Surrogate-model predictions

With estimated HSE06, we obtain for a vacancy of Al next to interstitial Cu in θ-Al2O3 [C2/m] a fixed-charge binding energy (q = -1) of 3.94 eV.